Estimates from a network trained on simulations for possibly hypothetical materials (not simulated directly).

Calculations on Be2SAs4 (Pnma) with ML-r2SCAN yield an ε(0) of 10.7.
Calculations on Cs2NiF4 (P21) with ML-r²SCAN+U and HSE06 yield an ε(0) of 6.7.
Calculations on triclinic Ni1 O3 Sb1 (P$\bar{1}$, no. 2) with ML-r²SCAN+U and PBEsol+U yield an ε(0) of 17.6.
Calculations on cubic Br8 Li6 V1 (Fm$\bar{3}$m, no. 225) with ML-r²SCAN+U and HSE06 yield an ε(0) of 10.8.
With ML-r2SCAN, we obtain for monoclinic As4 Dy1 O12 Rb1 (C2/c, no. 15) an ε(0) of 8.3.
Calculations on monoclinic Bi1 La1 Ni2 O10 P2 (P2$_1$/m, no. 11) with ML-r²SCAN+U and HSE06 yield an ε(0) of 14.9.
With ML-r²SCANh, we obtain for monoclinic Ag2 Al2 S1 Se3 (C2, no. 5) an ε(0) of 8.0.
With ML-r²SCAN and r²SCAN+rVV10, we obtain for monoclinic Ac1 Bi1 K2 Te4 (P2/m, no. 10) an ε(0) of 19.8.
With ML-r2SCAN, we obtain for monoclinic lanthanum tantalate (P2/c, no. 13) an ε(0) of 17.0.
With ML-r²SCAN and HSE06, we obtain for Bi2OTeS (P4/nmm) an ε(0) of 155.
With ML-r²SCANh, we obtain for Ba2ZnB6O12 (P-1) an ε(0) of 6.8.
With ML-r²SCAN and PBEsol+U, we obtain for triclinic O6 Sb2 Ti1 Zn1 (P1, no. 1) an ε(0) of 26.4.
Calculations on triclinic Ba3 Ni5 O15 Sr3 (P1, no. 1) with ML-r²SCAN+U and HSE06 yield an ε(0) of 16.4.
Calculations on BaZrTiO5 (P212121) with ML-r²SCAN and HSE06 yield an ε(0) of 28.0.
With ML-r²SCAN+U and HSE06, we obtain for monoclinic F7 K1 Ti2 (P2/m, no. 10) an ε(0) of 8.9.
With ML-r2SCAN, we obtain for monoclinic B1 Cs1 S3 (P2$_1$/c, no. 14) an ε(0) of 6.8.